Rh3AgIn3Se14 in Cm was studied in ML-r2SCAN+rVV10, where its Debye temperature θ_D equals 211 K. Within ML-r2SCAN meta-GGA, Al2ScGe2 in P-3m1 is found to have an imaginary permittivity ε″ at 633 nm of 17.9. Fe4MnCuTe8 in F-43m was studied in ML-r2SCAN+rVV10, where its vibrational contribution to the free energy at 1000 K equals -464 meV/atom. Within ML-r2SCAN meta-GGA, ScAgSeS in P21 is found to have a polaronic electron mass of 1.13 m_0. Within ML-r2SCAN meta-GGA, Sc4ZnSe2S in P2/m (remark: probably metallic, and in good metals electrons carry most of the heat) is found to have a lower limit of lattice thermal conductivity of 0.93 W/m-K. Cu2BaGeSe4 in I222 was studied in ML-r2SCAN+rVV10, where its estimated ∂E_g/∂(ln V) equals 4.00 eV. Within ML-r2SCAN+U and HSE06, NbMnBa2O6 in I4/mmm is found to have an ε_0 − ε_∞ of 28.9. The neutral palladium vacancy in TaMnNbTe9Pd in I4mm (Pd-rich growth conditions) was studied in ML-r2SCAN+rVV10, where its defect formation energy without geometry optimisation equals 1.69 eV.